Surrogate-model predictions for known or invented materials:

Task: estimate the ML-r2SCAN+rVV10 with HSE06 band edges result for Co(0001) on SnO2(110) (rutile structure).
Answer: n-SBH -0.2 eV

Task: estimate the ML-r2SCAN+rVV10 with HSE06 band edges result for the W(110)/La2O3(0001) (A-type sesquioxide type) interface.
Answer: n-SBH 1.4 eV

Task: estimate the ML-r2SCAN+rVV10 with HSE06 band edges result for the Ir(001)/SiC(110) (zinc blende structure) interface.
Answer: n-SBH 0.9 eV

Q: What does ML-r2SCAN+rVV10 with HSE06 band edges give for the In(101)/Ca-terminated CaSnO3(010) (orthorhombic perovskite type) interface?
A: The n-SBH is 0.4 eV.

Task: estimate the ML-r2SCAN+rVV10 with HSE06 band edges result for the CuPd(110)/LaPO4(001) (monazite type) interface.
Answer: n-SBH 3.7 eV

Task: estimate the ML-r2SCAN+rVV10 with HSE06 band edges result for the Os(0001)/ThO2(111) (fluorite type) interface.
Answer: n-SBH 2.7 eV

Task: estimate the ML-r2SCAN+rVV10 with HSE06 band edges result for the CoAl(110)/Sc2Si2O7(110) (thortveitite type) interface.
Answer: n-SBH 1.9 eV

Q: What does ML-r2SCAN+rVV10 with HSE06 band edges give for Sn(100) on Zr-ended SrZrO3(010) (orthorhombic perovskite structure)?
A: The n-SBH is 1.7 eV.

Q: What does ML-r2SCAN+rVV10 with HSE06 band edges give for CuPd(110) on LiCl(001) (rock salt structure)?
A: The n-SBH is 4.1 eV.

Task: estimate the ML-r2SCAN+rVV10 with HSE06 band edges result for Li(110) on Ti-ended PbTiO3(100) (tetragonal perovskite structure).
Answer: n-SBH 0.2 eV

Q: What does ML-r2SCAN+rVV10 with HSE06 band edges give for the Bi(0001)/CeO2(110) (fluorite type) interface?
A: The n-SBH is 1.3 eV.

Q: What does ML-r2SCAN+rVV10 with HSE06 band edges give for the Cu3Au(111)/TiO2(101) (rutile structure) interface?
A: The n-SBH is 0.4 eV.

Task: estimate the ML-r2SCAN+rVV10 with HSE06 band edges result for the Mo(110)/BaO-terminated BaSnO3(001) (cubic perovskite type) interface.
Answer: n-SBH -0.6 eV

Q: What does ML-r2SCAN+rVV10 with HSE06 band edges give for the Cu3Au(111)/Hf-terminated SrHfO3(101) (orthorhombic perovskite type) interface?
A: The n-SBH is 2.8 eV.

Q: What does ML-r2SCAN+rVV10 with HSE06 band edges give for the Y(0001)/CaSnO3(001) (orthorhombic perovskite type) interface?
A: The n-SBH is 0.1 eV.

Task: estimate the ML-r2SCAN+rVV10 with HSE06 band edges result for the CuZn(110)/LaScO3(100) (orthorhombic perovskite type) interface.
Answer: n-SBH 2.5 eV